# Properties predicted by machine learning for known or invented materials (not calculations)

Crystal	Symmetry	Case	Method	Remark	Result
cubic CuTa3Ge2C	Fd-3m, no. 227	(210) surface	ML-r²SCAN	-	work function 4.21 eV
TiV2Fe2	I4/mmm	(107) surface	ML-r²SCAN	-	work function 4.12 eV
trigonal NiZnMg4	P-3m1, no. 164	-	ML-r²SCAN	-	shear modulus 30.7 GPa
orthorhombic Nb2Ti3Sr2K2Rb2O14F2	Fmm2, no. 42	(010) surface	ML-r2SCAN+rVV10	-	ionization potential 3.56 eV
hexagonal Re	P63/mmc, no. 194	silicon dissolved at low concentration	ML-r²SCAN	-	heat of solution from its element 0.02 eV
NbAs(001)/Fe4N(100) interface	-	-	ML-r2SCAN+rVV10	this method failed a lab check	work of separation 4.41 J/m²
rhombohedral InMg4Li3	R-3m, no. 166	(0001) surface	ML-r²SCAN	-	work function 3.23 eV
trigonal Pd8CoGa5Ba6	P-3m1, no. 164	-	ML-r²SCAN	-	shear modulus 16.0 GPa
crystalline MoOs/a-ZrO2 interface	-	-	ML-r²SCAN	a learned potential made the glass	unrelaxed work of separation 2.89 J/m²
Cr3Ba/a-Al2O3 interface	-	-	ML-r²SCAN	a learned potential made the glass	unrelaxed work of separation 1.94 J/m²
monolayer α-In2Se3 (tetrahedral In down)/Ru(10-10)	-	-	ML-r2SCAN+rVV10 with HSE06 band edges	this method failed a lab check	electron barrier 0.24 eV
NaSr3Ta3O9	I4/mmm	-	ML-r²SCAN	-	bulk modulus 161 GPa
rhombohedral V4NbMnC5	R-3m, no. 166	(01-15) surface	ML-LDA	-	surface energy 2.26 J/m²
monoclinic Ti5Ta4Zr3Ba3N14	Pm, no. 6	-	ML-r²SCAN	-	predicted band gap 0.00 eV
NaSbO3/BaTiO3 heterojunction grown on LaAl0.5Ga0.5O3(001)	-	-	an ML model of a dielectric-dependent hybrid + SOC	this method failed a lab check	electron barrier from the first layer into the second 0.76 eV
tetragonal AgLa3N3	P4/mmm, no. 123	(112) surface	an ML model of the study of adsorption in HSE06+D4 (starting from r2SCAN's structures)	-	adsorption energy of Cl by HSE06+D4 -2.89 eV